ML estimates (not calculations).

When Hf5Si3/O-terminated diamond (111) is calculated with ML-r2SCAN with HSE06 band edges (remark: this method failed a lab check), the electron barrier is 3.13 eV. We ran ML-r2SCAN with HSE06 band edges on WB2/Ga2AsP (110) (remark: this method failed a lab check) and found that its electron barrier is 0.87 eV. When LaGa2/InAs (110) is calculated with ML-r2SCAN with HSE06 band edges (remark: this method failed a lab check), the electron barrier is -0.56 eV. We ran ML-r2SCAN with HSE06 band edges on NbC/c-BN (001) (remark: this method failed a lab check) and found that its electron barrier is 2.82 eV. We ran ML-r2SCAN with HSE06 band edges on Ta2B/Si (110) (remark: this method failed a lab check) and found that its electron barrier is 0.42 eV. We ran ML-r2SCAN with HSE06 band edges on Nb3Os/Ga2AsSb (110) (remark: this method failed a lab check) and found that its electron barrier is 0.09 eV. We ran ML-r2SCAN with HSE06 band edges on Ti5Sn3/AlGaSb2 (110) (remark: this method failed a lab check) and found that its electron barrier is 0.38 eV. We ran ML-r2SCAN with HSE06 band edges on RuAl/SiGe (001) (remark: this method failed a lab check) and found that its electron barrier is 0.77 eV.